Machine-learning estimates, not calculations

{"compound": "R-3m Y2C(10-14) on Im-3m Ta(110)", "method": "ML-predicted r²SCAN+rVV10", "work of separation [J/m²]": 2.69}
{"compound": "bcc Cr(111)/body-centered cubic Ra(100) stack", "method": "ML-predicted r²SCAN+rVV10", "work of separation [J/m²]": 1.41}
{"compound": "Pnma Ru2Si(100) on Fd-3m NdPt2(110)", "method": "ML-predicted r²SCAN+rVV10", "work of separation [J/m²]": 3.94}
{"compound": "tetragonal MnGa(001)/orthorhombic TaNi3(010) stack", "method": "ML-predicted r²SCAN+rVV10", "work of separation [J/m²]": 4.5}
{"compound": "α-Al(111)/cubic Fe(100) stack", "method": "ML-predicted r²SCAN+rVV10", "work of separation [J/m²]": 4.31}
{"compound": "R-3c Ti2O3(11-20) on Im-3m Li(110)", "method": "ML-predicted r²SCAN+rVV10", "work of separation [J/m²]": 1.38}
{"compound": "hexagonal Co(0001)/cubic Nb3Pt(111) stack", "method": "ML-predicted r²SCAN+rVV10", "work of separation [J/m²]": 4.01}
{"compound": "cubic SrTl(111)/orthorhombic LaInO3(110) stack", "method": "ML-predicted r²SCAN+rVV10", "remark": "this method failed a lab check: work of separation", "work of separation [J/m²]": 1.85}
{"compound": "face-centered cubic Pt(110)/tetragonal Sr2TiO4(001) stack", "method": "ML-predicted r²SCAN+rVV10", "remark": "this method failed a lab check: work of separation", "work of separation [J/m²]": 1.46}
{"compound": "Pm-3m HoMg(100) on Pm-3m Fe4N(100)", "method": "ML-predicted r²SCAN+rVV10", "work of separation [J/m²]": 3.37}
{"compound": "P-6m2 TaN(10-11) on P63/mmc Nb2GaC(0001)", "method": "ML-predicted r²SCAN+rVV10", "work of separation [J/m²]": 4.84}
{"compound": "orthorhombic Sr3As4(010)/monoclinic Ga2O3(100) stack", "method": "ML-predicted r²SCAN+rVV10", "work of separation [J/m²]": 0.63}
{"compound": "cubic BaSe(100)/trigonal ZrS2(0001) stack", "method": "ML-predicted r²SCAN+rVV10", "work of separation [J/m²]": 0.42}
{"compound": "cubic Co2MnSi(111)/cubic VH2(111) stack", "method": "ML-predicted r²SCAN+rVV10", "work of separation [J/m²]": 3.32}
{"compound": "cubic LaRu2(111)/face-centered cubic Pb(111) stack", "method": "ML-predicted r²SCAN+rVV10", "work of separation [J/m²]": 2.02}
{"compound": "tetragonal NbRu(101)/chalcopyrite-type ZnSnSb2(110) stack", "method": "ML-predicted r²SCAN+rVV10", "remark": "this method failed a lab check: work of separation", "work of separation [J/m²]": 2.36}
{"compound": "hexagonal Zr5Ge3(10-10)/hexagonal HfB2(0001) stack", "method": "ML-predicted r²SCAN+rVV10", "work of separation [J/m²]": 5.01}
{"compound": "cubic ScAl3(110)/cubic AgCl(110) stack", "method": "ML-predicted r²SCAN+rVV10", "remark": "this method failed a lab check: work of separation", "work of separation [J/m²]": 1.99}
{"compound": "NiAl(110) on BaO-ended BaSnO3(001) (cubic perovskite structure)", "method": "ML-predicted r²SCAN+rVV10", "remark": "this method failed a lab check: a work of adhesion's change between two substrates", "work of separation [J/m²]": 0.93}
{"compound": "hexagonal Pt2Si3(0001)/FeSi-type PdGa(110) stack", "method": "ML-predicted r²SCAN+rVV10", "work of separation [J/m²]": 2.45}
{"compound": "D019 Ti3Al(20-21)/orthorhombic PtSi(011) stack", "method": "ML-predicted r²SCAN+rVV10", "work of separation [J/m²]": 3.53}
{"compound": "α-W(110)/hexagonal Li3As(10-10) stack", "method": "ML-predicted r²SCAN+rVV10", "remark": "this method failed a lab check: work of separation", "work of separation [J/m²]": 1.45}
{"compound": "tetragonal Pt3Ge(211)/tetragonal MnIr(112) stack", "method": "ML-predicted r²SCAN+rVV10", "work of separation [J/m²]": 3.99}
{"compound": "Cmcm ZrSi(010) on Pm-3m SrTiO3(110)", "method": "ML-predicted r²SCAN+rVV10", "remark": "this method failed a lab check: work of separation", "work of separation [J/m²]": 1.23}
{"compound": "cubic Laves phase NdPt2(111)/Cu3Au-type NbIr3(100) stack", "method": "ML-predicted r²SCAN+rVV10", "work of separation [J/m²]": 4.49}
{"compound": "cubic LuS(100)/body-centered cubic Mo(100) stack", "method": "ML-predicted r²SCAN+rVV10", "work of separation [J/m²]": 2.45}
{"compound": "trigonal TiTe2(0001)/tetragonal FePd(001) stack", "method": "ML-predicted r²SCAN+rVV10", "work of separation [J/m²]": 1.89}
{"compound": "trigonal Tm2O2S(0001)/GaSe(0001) [P6_3/mmc] stack", "method": "ML-predicted r²SCAN+rVV10", "work of separation [J/m²]": 0.44}
{"compound": "tetragonal CoPt(001)/orthorhombic PdGe(011) stack", "method": "ML-predicted r²SCAN+rVV10", "work of separation [J/m²]": 2.97}
{"compound": "hexagonal BeO(11-20)/α-BaCu2Se2(101) stack", "method": "ML-predicted r²SCAN+rVV10", "work of separation [J/m²]": 0.45}
{"compound": "cubic SrMg(110)/orthorhombic SrHfO3(001) stack", "method": "ML-predicted r²SCAN+rVV10", "remark": "this method failed a lab check: work of separation", "work of separation [J/m²]": 1.55}
{"compound": "orthorhombic FeB(001)/hexagonal Sr(10-11) stack", "method": "ML-predicted r²SCAN+rVV10", "work of separation [J/m²]": 1.78}